{"formula": "a-AlBHfOxNy (Al:B:Hf = 69:22:9, O:N = 49:51)", "xc": "ML-r2SCAN", "remark": "a learned potential made the glass", "zero-frequency dielectric constant": 9.9}
{"formula": "a-Al0.45Mg0.4Hf0.15O1.375", "xc": "ML-r2SCAN", "remark": "a learned potential made the glass", "zero-frequency dielectric constant": 10.8}
{"formula": "a-SiSrZrOxNy (Si:Sr:Zr = 89:7:4, O:N = 44:56)", "xc": "ML-r2SCAN", "remark": "a learned potential made the glass", "zero-frequency dielectric constant": 7.8}
{"formula": "a-SiBWOxNy (Si:B:W = 60:26:14, O:N = 59:41)", "xc": "ML-r2SCAN", "remark": "a learned potential made the glass", "zero-frequency dielectric constant": 6.40}
{"formula": "amorphous P34Si29B20Al17 oxide", "xc": "ML-r2SCAN", "remark": "a learned potential made the glass", "zero-frequency dielectric constant": 4.16}
{"formula": "a-Zn0.52Ga0.48O1.24", "xc": "ML-r2SCAN", "remark": "a learned potential made the glass", "zero-frequency dielectric constant": 12.0}
{"formula": "amorphous Ta39Mg31Nb17Si13 oxide", "xc": "ML-r2SCAN", "remark": "a learned potential made the glass", "zero-frequency dielectric constant": 14.4}
{"formula": "a-Ge0.11As0.15Se0.74", "xc": "ML-r2SCAN", "remark": "a learned potential made the glass", "zero-frequency dielectric constant": 8.9}
{"formula": "a-SiAlBOxNy (Si:Al:B = 62:22:16, O:N = 28:72)", "xc": "ML-r2SCAN", "remark": "a learned potential made the glass", "zero-frequency dielectric constant": 7.8}
{"formula": "a-Si0.96Sr0.04O1.96", "xc": "ML-r2SCAN", "remark": "a learned potential made the glass", "zero-frequency dielectric constant": 4.27}
{"formula": "a-La0.51Al0.4Te0.09O1.545", "xc": "ML-r2SCAN", "remark": "a learned potential made the glass", "zero-frequency dielectric constant": 17.8}
{"formula": "a-Si0.49Ti0.27Zr0.24O2", "xc": "ML-r2SCAN", "remark": "a learned potential made the glass", "zero-frequency dielectric constant": 10.2}
{"formula": "a-SiAlOxNy (Si:Al = 61:39, O:N = 62:38)", "xc": "ML-r2SCAN", "remark": "a learned potential made the glass", "zero-frequency dielectric constant": 7.33}
{"formula": "a-SiYAlOxNy (Si:Y:Al = 78:15:7, O:N = 50:50)", "xc": "ML-r2SCAN", "remark": "a learned potential made the glass", "zero-frequency dielectric constant": 8.8}
{"formula": "amorphous P69Mg31 oxide", "xc": "ML-r2SCAN", "remark": "a learned potential made the glass", "zero-frequency dielectric constant": 5.28}
{"formula": "a-Ge0.14Te0.12Se0.74", "xc": "ML-r2SCAN", "remark": "a learned potential made the glass", "zero-frequency dielectric constant": 10.6}
{"formula": "amorphous C47Ti30Hf23 oxide", "xc": "ML-r2SCAN", "remark": "a learned potential made the glass", "zero-frequency dielectric constant": 12.4}
{"formula": "a-Ge0.09Te0.24S0.67", "xc": "ML-r2SCAN", "remark": "a learned potential made the glass", "zero-frequency dielectric constant": 10.6}
{"formula": "a-Si0.79Zr0.12Na0.09O1.865", "xc": "ML-r2SCAN", "remark": "a learned potential made the glass", "zero-frequency dielectric constant": 5.29}
{"formula": "a-Si0.69P0.27K0.04O2.075", "xc": "ML-r2SCAN", "remark": "a learned potential made the glass", "zero-frequency dielectric constant": 4.26}
{"formula": "amorphous Si75Mg25 oxynitride with 48% N", "xc": "ML-r2SCAN", "remark": "a learned potential made the glass", "zero-frequency dielectric constant": 7.9}
{"formula": "a-HfAlZrOxNy (Hf:Al:Zr = 67:27:6, O:N = 33:67)", "xc": "ML-r2SCAN", "remark": "a learned potential made the glass", "zero-frequency dielectric constant": 22.2}
{"formula": "a-Y0.74La0.18Si0.08O1.54", "xc": "ML-r2SCAN", "remark": "a learned potential made the glass", "zero-frequency dielectric constant": 18.9}
{"formula": "amorphous Zn61Cu33N6 at 2.800 g/cm³", "xc": "ML-r2SCAN", "remark": "a learned potential made the glass", "zero-frequency dielectric constant": 18.6}